ML estimates for known or invented materials (not first-principles results).

With ML-r2SCAN+rVV10, we obtain for I4/mmm WSi2(001) on R-3m RbSmSe2(11-20) an interface dipole of 1.40 eV.

With ML-r2SCAN+rVV10, we obtain for Cu (111) bonded to NbC (001) (rock salt structure) (remark: this method failed a lab check) a contact angle of 73 degrees.